Estimated by a model fitted to DFT

## Y (0001)/OsO2 (110) (rutile structure) interface
ML-estimated r2SCAN+rVV10 results
remark: this method has passed no lab check, and failed one on pairs that react
work of interfacial separation per unit area: 5.15 J m-2

## tetragonal AuI (001)/tetragonal Sr4As2O (001) junction
ML-estimated r2SCAN+rVV10 results
interface separation energy: 0.36 J m-2

## AgMg (110)/Mo2B (101) (CuAl2 structure) interface
ML-estimated r2SCAN+rVV10 results
remark: this method has passed no lab check, and failed one on pairs that react
work of interfacial separation per unit area: 2.79 J m-2

## W (110)/Ta-terminated TaB2 (0001) (aluminium diboride structure) interface
ML-estimated r2SCAN+rVV10 results
remark: this method has passed no lab check, and failed one on pairs that react
work of interfacial separation per unit area: 5.9 J m-2

## hexagonal PdTe (10-11)/rhombohedral RbHoS2 (0001) junction
ML-estimated r2SCAN+rVV10 results
remark: this method failed a lab check: work of separation
interface separation energy: 0.4 J m-2

## Ca(001) on V2O5(001) (shcherbinaite structure)
ML-estimated r2SCAN+rVV10 results
remark: this method failed a lab check: a work of adhesion's change between two substrates
work of interfacial separation per unit area: 3.42 J m-2

## tetragonal Hf2Ge (101)/trigonal MgO2H2 (0001) junction
ML-estimated r2SCAN+rVV10 results
remark: this method failed a lab check: work of separation
interface separation energy: 0.73 J m-2

## W5Si3-type V5Si3 (110)/body-centered cubic Nb (111) junction
ML-estimated r2SCAN+rVV10 results
interface separation energy: 4.5 J m-2